{"formula": "C13H11Br2N2Sb", "sg": "P21/m", "xc": "ML-r2SCAN+rVV10", "hole effective mass [m_e]": 4}
{"formula": "orthorhombic RbK₂MgF₅", "sg": "Immm", "xc": "ML-DFT-r2SCAN", "hole effective mass [m_e]": 9}
{"formula": "monoclinic HgZn₂Te₃", "sg": "Cc", "xc": "ML-DFT-r2SCAN", "hole effective mass [m_e]": 0.5}
{"formula": "orthorhombic Sr₂MnO₃", "sg": "Pca2₁", "xc": "ML-DFT-r2SCAN", "hole effective mass [m_e]": 12}
{"formula": "orthorhombic Ba₂GaVO₆", "sg": "Pmmn", "xc": "ML-DFT-r2SCAN", "hole effective mass [m_e]": 2.5}
{"formula": "triclinic Ba₄Ti₁₁O₂₆", "sg": "P1", "xc": "ML-r2SCAN+U", "hole effective mass [m_e]": 10}
{"formula": "CH3KO4S", "sg": "P1", "xc": "ML-r2SCAN+rVV10", "hole effective mass [m_e]": 14}
{"formula": "Ba6Sn2GeAs12", "sg": "C2221", "xc": "ML-r2SCAN+rVV10", "hole effective mass [m_e]": 1.0}